Machine-learning estimates, not calculations

With surrogate r2SCAN+rVV10, we obtain for I4/mmm Pt2Si(101) on Pm-3n V3Sn(100) an interface separation energy of 3.37 J/m2.
With surrogate r2SCAN+rVV10, we obtain for C2/c Nb2O5(001) on Pnma BaBr2(101) an interface separation energy of 0.61 J/m2.